Estimated by a model fitted to DFT

monoclinic Ni3Sn4(100)/cubic GaP(110) interface; ML-predicted r2SCAN+rVV10 (remark: this method failed a lab check: work of separation); work of separation 2.1 J/m^2
P-3m1 PdTe2(0001) on P6/mmm LaZn5(0001); ML-predicted r2SCAN+rVV10; work of separation 1.6 J/m^2
hexagonal C(0001)/cubic CsF(110) interface; ML-predicted r2SCAN+rVV10 (remark: this method failed a lab check: work of separation); work of separation 0.2 J/m^2
α-Ti3AlC2(0001)/cubic NaCl(100) interface; ML-predicted r2SCAN+rVV10 (remark: this method failed a lab check: work of separation); work of separation 0.6 J/m^2
rhombohedral Pt2Te3(0001)/orthorhombic CrB(010) interface; ML-predicted r2SCAN+rVV10; work of separation 2.1 J/m^2
hexagonal Ti(10-10)/half-Heusler YPtSb(100) interface; ML-predicted r2SCAN+rVV10 (remark: this method failed a lab check: work of separation); work of separation 3.2 J/m^2
rhombohedral LiPb(10-11)/orthorhombic Fe3Al2Si4(001) interface; ML-predicted r2SCAN+rVV10; work of separation 1.9 J/m^2
orthorhombic NiGe(101)/MAX-phase Ti2AlN(0001) interface; ML-predicted r2SCAN+rVV10; work of separation 4.6 J/m^2